Surrogate-model predictions

Crystal  Space group  Case  Functional  Remark  Result
bixbyite diindium trioxide  Ia-3  oxygen vacancy next to gallium replacing oxygen  ML-HSE06  -  binding energy (positive if they attract) (Ga_O(-1) + v_O(+2) → Ga_O–v_O(+1)) 1.58 eV
ordered Hf0.5Zr0.5O2  Pc  gallium replacing hafnium next to silver replacing zirconium, ordered alloy  surrogate HSE06  -  binding energy (positive if they attract) (Ag_Zr(-1) + Ga_Hf(-1) → Ag_Zr–Ga_Hf(-2)) 0.43 eV
boron nitride (BN)  F-43m  interstitial vanadium atom next to an interstitial manganese atom  surrogate HSE06  shallow levels aren't counted  transition level above valence band (+1/0) 4.13 eV
monoclinic hafnium(IV) oxide  -  tantalum replacing hafnium next to beryllium replacing hafnium  ML-predicted HSE06  shallow levels aren't counted  transition level above valence band (-1/-2) 5.06 eV
wurtzite AlN  P63mc  Ag on Al's site next to interstitial Cl  ML-estimated HSE06  -  binding energy (positive if they attract) (Fermi level at mid-gap) 1.88 eV
wurtzite gallium mononitride  -  gallium self-interstitial next to an interstitial fluorine atom  ML-estimated HSE06  -  binding energy (positive if they attract) (Fermi level at mid-gap) 2.25 eV
diamond cubic elemental silicon  Fd-3m  interstitial manganese atom next to a substitutional germanium impurity  ML-HSE06  shallow levels aren't counted  transition level above valence band (+2/+1) 0.34 eV
β-trisilicon tetranitride  P6_3/m  migration of the antimony interstitial, 3+ charge state  surrogate HSE06  -  migration barrier 0.31 eV
zinc-blende Si0.5Ge0.5  -  interstitial cobalt atom next to nitrogen replacing germanium, ordered alloy  ML-estimated HSE06  shallow levels aren't counted  transition level above valence band (+1/0) 0.02 eV
tetragonal zirconium(IV) oxide  P4_2/nmc  migration of the tantalum interstitial, 5+ charge state  ML-r2SCAN  -  migration barrier 2.43 eV
alpha-quartz SiO2  P3221  S on O's site next to interstitial N  ML-estimated HSE06  -  binding energy (positive if they attract) (S_O(+1) + N_i(+1) → S_O–N_i(+2)) 1.01 eV
4H-SiC  P63mc  Be on C's site next to Ti on Si's site  ML-estimated HSE06  shallow levels aren't counted  transition level below conduction band (+1/0) 2.76 eV
corundum (aluminum(III) oxide)  -  zirconium replacing aluminum next to beryllium replacing aluminum  ML-HSE06  shallow levels aren't counted  transition level above valence band (+1/0) 0.75 eV
argutite (germanium(IV) oxide)  -  oxygen self-interstitial next to carbon replacing oxygen  ML-estimated HSE06  -  binding energy (positive if they attract) (Fermi level at the valence band's top) 1.21 eV
tungstenite (tungsten(IV) sulfide)  P6_3/mmc  silicon replacing tungsten next to molybdenum replacing tungsten  ML-predicted HSE06  -  binding energy (positive if they attract) (Fermi level at mid-gap) -0.15 eV
cubic diamond (carbon)  -  substitutional silicon impurity next to a substitutional hafnium impurity  estimated HSE06  -  binding energy (positive if they attract) (Hf_C(0) + Si_C(0) → Hf_C–Si_C(0)) -2.37 eV
periclase (magnesium monoxide)  -  sodium replacing magnesium next to carbon replacing oxygen  ML-estimated HSE06  shallow levels aren't counted  transition level above valence band (+5/+3) 1.34 eV
wurtzite ZnO  P63mc  Mn on Zn's site next to interstitial vanadium (V, which isn't a vacancy)  ML-HSE06  -  binding energy (positive if they attract) (Fermi level at mid-gap) 0.55 eV
2H-tungsten(IV) selenide  -  selenium vacancy next to tin replacing tungsten  estimated HSE06  -  binding energy (positive if they attract) (between neutral defects) 0.63 eV
zinc-blende GaP  F-43m  Ba on Ga's site next to Zr on Ga's site  ML-predicted HSE06  -  binding energy (positive if they attract) (Ba_Ga(-1) + Zr_Ga(+1) → Ba_Ga–Zr_Ga(0)) 0.52 eV
2H-MoS2  P63/mmc  C on S's site next to interstitial Be  ML-estimated HSE06  -  binding energy (positive if they attract) (between neutral defects) 3.75 eV
zinc-blende indium monophosphide  -  phosphorus vacancy next to gallium replacing phosphorus  ML-estimated HSE06  -  binding energy (positive if they attract) (Ga_P(-2) + v_P(+1) → Ga_P–v_P(-1)) 0.93 eV
TaN  P-6m2  Pt migration by the vacancy mechanism, WC-type, on N's site, paired with a vacancy of N  ML-estimated r2SCAN  -  migration barrier 4.92 eV
α-SnO  P4/nmm  La on Sn's site next to Na on Sn's site  ML-HSE06  shallow levels aren't counted  transition level below conduction band (0/-2) 0 eV